At the ML-r2SCAN with HSE06's shift level, glassy Ta0.69Te0.23Mg0.08O2.26 (remark: a learned potential made the glass; this method failed a lab check) shows a predicted Tauc gap of 4.31 eV.
At the ML-r2SCAN+rVV10 level, C16H21AlClN (P-1) shows a predicted Eg of 3.27 eV.
At the ML-r²SCAN level, glassy Ta0.73Hf0.21N0.06 (remark: a learned potential made the glass) shows a formation energy per atom (E_form) of 0.01 eV per atom.
At the ML-HSE level, the (10-2) surface of Na8Li12Hf5Ge5O30 (P-1) (from the bulk band edges) shows an ionization potential of 6.38 eV.
At the ML-r²SCAN level, zircon-type gadolinium orthovanadate shows an average linear thermal expansion coefficient at room temperature of 3.7 ppm/K.
According to ML-r²SCAN, ordered SrMgSi1.5SnGe5.5 (C2) has a me* of 0.29 m0.
According to ML-r2SCAN+rVV10, the In2BaO4(21-31) surface (P6_3) has an ionization potential of 4.95 eV.
At the ML-r2SCAN+rVV10 level, LiGdMg2B8F32 (C2/m) shows a predicted Eg of 5.23 eV.
According to ML-r2SCAN with HSE06 band edges, a Zr3Cu4Si2/InAlP2(110) Schottky junction (remark: this method failed a lab check) has an n-type SBH of 0.93 eV.
At the ML-r2SCAN with HSE06's shift level, amorphous Y72Ta28 oxide (remark: a learned potential made the glass; this method failed a lab check) shows a predicted Tauc gap of 5.10 eV.
At the ML-r2SCANh level, Ti2PbRaO6 (P6_3mc) (remark: without LO-TO splitting) shows an ω_max(Γ) of 807 cm-1.
At the ML-r2SCAN+D4 level, TaAlCd2O6 (R-3) shows a shear modulus of 97 GPa.
According to ML-r2SCAN+rVV10, I-42d ZnGeAs2(101) grown on R-3 CrCl3(0001) (remark: this method failed a lab check) has a work per unit area to separate the interface into two free surfaces of 0.18 J m-2.
At the ML-r2SCAN+rVV10 level, SrLaAgSe3 (Pnma) shows a me* of 0.88 m0.
At the ML-r2SCAN+rVV10 level, I-42m Cu2CdGeSe4(103) grown on F-43m AlP(111)B (remark: this method failed a lab check) shows a work per unit area to separate the interface into two free surfaces of 1.58 J m-2.
According to ML-r²SCAN, Al4AgLaSi2 (R-3m) has an ωp of 3.79 eV.